Machine-learning estimates, not calculations

Calculations on a pair made of aluminum replacing zirconium and a zirconium vacancy (Al_Zr–V_Zr) in ZrHfO4 [Pc, No. 7] (an ordered alloy) with estimated HSE06 hybrid DFT (remark: shallow levels aren't counted) yield a transition level above valence band (-3/-5) of 2.22 eV.
With estimated HSE06 hybrid DFT, we obtain for a pair made of sodium replacing carbon and nitrogen at an interstitial site (Na_C–N_i) in 4H-SiC (remark: shallow levels aren't counted) a transition level above valence band (0/-1) of 1.95 eV.
Calculations on a pair made of tantalum replacing hafnium and titanium replacing hafnium (Ta_Hf–Ti_Hf) in monoclinic HfO2 [P21/c, No. 14] with ML-predicted HSE06 hybrid DFT (remark: shallow levels aren't counted) yield a transition level above valence band (0/-1) of 4.78 eV.
Calculations on a pair made of sodium replacing aluminum and sodium at an interstitial site (Na_Al–Na_i) in theta-Al2O3 with ML-HSE06 hybrid DFT (remark: shallow levels aren't counted) yield a transition level above valence band (0/-1) of 1.07 eV.
Calculations on Au on Si's site next to Mn on Si's site in diamond cubic Si [Fd-3m] with ML-predicted HSE06 hybrid DFT (remark: shallow levels aren't counted) yield a transition level above valence band (+1/0) of 0.09 eV.
Calculations on a pair made of titanium replacing silicon and yttrium replacing silicon (Ti_Si–Y_Si) in β-Si3N4 [P63/m, No. 176] with ML-predicted HSE06 hybrid DFT (remark: shallow levels aren't counted) yield a transition level above valence band (-1/-2) of 4.27 eV.